Calculated results with some random noise added

Within approximate r2SCAN, the +2 state of the interstitial Ta atom in orthorhombic YF3 (unpaired electrons: 1) is found to have a migration energy (along [0 1 0]) of 1.32 eV. Within approximate r2SCAN, Mn on interstitial sites in the +2 charge state in rhombohedral YOF (unpaired electrons: 5) (remark: In r2SCAN the search met a form with two or more host atoms on other elements' sites, 2.6 eV under the path's top) is found to have a migration barrier (within the (0 0 1) plane) of 3.13 eV. Within approximate r2SCAN, the +1 state of F(i) in SnO2 (P42/mnm) (rutile) is found to have a migration enthalpy (along [1 1 0]) of 1.86 eV. Within approximate r2SCAN, Cu migration by the vacancy mechanism in NiSi2 (Fm-3m) (fluorite-type, on Ni's site, paired with a vacancy of Ni) (remark: In r2SCAN the search met a form with two or more host atoms on other elements' sites, 2.9 eV under the path's top) is found to have a migration barrier (in all three dimensions) of 3.49 eV. Within approximate r2SCAN, Au atom at an interstitial site [-1] in cubic BN is found to have an activation energy for migration (in all three dimensions) of 4.87 eV. Ni(Ti) diffusing via V(Ti) in Ti (hcp) was studied in approximate r2SCAN, where its hopping barrier for long-range diffusion (within the (0 0 1) plane) equals 1.15 eV. Within approximate r2SCAN, interstitially diffusing Hf in the +4 charge state in wurtzite BeO is found to have a kinetic barrier to long-range diffusion (within the (0 0 1) plane) of 2.51 eV. Interstitial Hf diffusion in Y2O3 (Ia-3) (bixbyite, charge +4) was studied in approximate r2SCAN (remark: r2SCAN's barrier changed by -0.49 eV from the smaller supercell to the larger, so it may not be converged in the cell's size; In r2SCAN a form with the displaced host atom further from the guest, or the host further rearranged, lies up to 0.4 eV below the lowest compact form), where its migration barrier (in all three dimensions) equals 1.56 eV. Within approximate r2SCAN, Zn on the Ga site paired with a Ga vacancy with charge -4 in zinc-blende GaP (remark: The guest and the vacancy have formal charges of one sign, so they may repel, and be kept together only by the definition) is found to have a hopping barrier for long-range diffusion (in all three dimensions) of 2.48 eV. The +2 state of interstitially diffusing Cu in anatase TiO2 (unpaired electrons: 1) was studied in approximate r2SCAN, where its diffusion barrier (in all three dimensions) equals 0.87 eV. Nb substituting Pt and migrating via a Pt vacancy in Pt (Fm-3m) (fcc) was studied in approximate r2SCAN (remark: The lowest form has the vacancy as far from the guest as the definition allows, so they may repel, and be kept together only by the definition), where its migration barrier (in all three dimensions) equals 1.97 eV. Within approximate r2SCAN, interstitial C atoms in ZrN (Fm-3m) (rock-salt) is found to have a hopping barrier for long-range diffusion (in all three dimensions) of 1.74 eV. Within approximate r2SCAN, Cu_i carrying total charge +1 in SiGe (F-43m) (ordered zinc-blende) (remark: The lowest form's or the saddle's largest moves, in the smaller cell and then in HSE06, add up to over 0.8 Å, so HSE06's value is less sure) is found to have a rate-limiting migration barrier (in all three dimensions) of 0.67 eV. Within approximate HSE06, C migration by the interstitial mechanism in Si3N4 (P63/m) (β-phase, charge -2) is found to have a kinetic barrier to long-range diffusion (along [0 0 1]) of 2 eV. Ge migration by the interstitial mechanism in HfSiO4 (I41/amd) (zircon-type, charge 0) was studied in approximate r2SCAN (remark: The lowest form's or the saddle's largest moves, in the smaller cell and then in HSE06, add up to over 0.8 Å, so HSE06's value is less sure), where its diffusion barrier (along [0 0 1]) equals 0.32 eV. Interstitial N atoms in the +3 charge state in Al2O3 (corundum) was studied in approximate r2SCAN (remark: r2SCAN's barrier changed by +0.36 eV from the smaller supercell to the larger, so it may not be converged in the cell's size), where its energy barrier for diffusion (excluding formation) (in all three dimensions) equals 3.65 eV. The +1 state of Ti_int in AlAs (F-43m) (zinc-blende, unpaired electrons: 3) was studied in approximate HSE06, where its migration enthalpy (in all three dimensions) equals 2.19 eV. Migration of interstitial Ta in ZnS (F-43m) (zinc-blende, charge +4, unpaired electrons: 1) was studied in approximate r2SCAN (remark: In r2SCAN a form with the displaced host atom further from the guest, or the host further rearranged, lies up to 0.2 eV below the lowest compact form), where its migration enthalpy (in all three dimensions) equals 1.54 eV. Cl on interstitial sites carrying total charge +1 in GeO2 (P3121) (α-quartz) was studied in approximate HSE06, where its kinetic barrier to long-range diffusion (along [0 0 1]) equals 0.78 eV. Within approximate r2SCAN, migration of interstitial Be in In2O3 (Ia-3) (bixbyite, charge +2) is found to have an activation energy for migration (in all three dimensions) of 1.32 eV. The +3 state of the Ga interstitial in La2O3 (hexagonal) was studied in approximate HSE06 (remark: The lowest form's or the saddle's largest moves, in the smaller cell and then in HSE06, add up to over 0.8 Å, so HSE06's value is less sure), where its migration barrier (within the (0 0 1) plane) equals 1.61 eV. Within approximate HSE06, S on the Se site paired with a Se vacancy in the +2 charge state in zinc-blende ZnSe is found to have a long-range migration barrier (in all three dimensions) of 1.78 eV. Within approximate r2SCAN, He_int in orthorhombic NiSi is found to have a hopping barrier for long-range diffusion (along [0 1 0]) of 0.51 eV. Within approximate HSE06, interstitially diffusing Ge carrying total charge +4 in LiTaO3 (R3c) (rhombohedral) is found to have a migration energy (in all three dimensions) of 2.69 eV.